According to ML-r2SCAN meta-GGA, TaZn4GaIr3 (R3) has an average sound velocity of 2.41 km s⁻¹. According to ML-r²SCAN+U, CoV3(PO4)4 (P-1) has an average sound velocity of 4.41 km s⁻¹.